These calculated values have been blurred a little, so none is exact.

For AlAs0.8125P0.1875/Al0.3125Ga0.6875As on AlAs(001), the electron barrier from the first layer into the second at the approximate HSE06 + SOC level of theory is 0.32 eV.
Using approximate HSE06 + SOC, we find that the electron barrier from the first layer into the second for Cd0.9375Mg0.0625Te/Cd0.25Mg0.75Te on CdTe(001) is 0.2 eV.
Going by approximate HSE06 + SOC, the electron barrier from the first layer into the second for Ge0.875Sn0.125/Si0.15625Ge0.84375 on Ge(001) should be 0.24 eV.
In the approximate HSE06 + SOC description of the interface of AlxGa1−xAs (x = 0.25) with AlAs1−xPx (x = 0.5625) grown on GaAs(001), the electron barrier from the first layer into the second is about -0.28 eV.
Method: approximate HSE06 + SOC; property: electron barrier from the first layer into the second; structure: the interface of In0.5625Al0.4375As0.125P0.875 with InxAl1−xP (x = 0.375) grown on GaAs0.8125P0.1875(001); value: about -0.2 eV.
In approximate HSE06 + SOC, the electron barrier from the first layer into the second associated with Zn0.75Cd0.25S0.0625Se0.3125Te0.625/ZnTe on ZnTe(001) is 0.42 eV.
The predicted electron barrier from the first layer into the second for ZnS0.1875Se0.8125/Zn0.875Cd0.125Se0.9375Te0.0625 on GaAs(110), using approximate HSE06 + SOC, is -0.02 eV.
The approximate HSE06 + SOC data give the electron barrier from the first layer into the second for the interface of Al0.9375Ga0.0625As0.125Sb0.875 with AlxGa1−xSb (x = 0.0625) grown on InAs0.8125Sb0.1875(001) as -0.45 eV.
For the electron barrier from the first layer into the second of the interface of Si1−xGex (x = 0.375) with Si1−xGex (x = 0.65625) grown on Ge(001), approximate HSE06 + SOC yields 0.05 eV.
